Output of a DFT surrogate for known or invented materials

ML-r2SCAN run on Zn5Sn10Ge3C2S20 (Pm) finished: predicted bandgap energy = 1.13 eV